crystal; space group; functional; remark; highest zone-center phonon frequency [cm-1]
Co₃MnS₄; P4̄3m; ML-r²SCAN; without LO-TO splitting; 364
SrZnNiF₆; P4₂nm; ML-r2SCAN+U; without LO-TO splitting; 505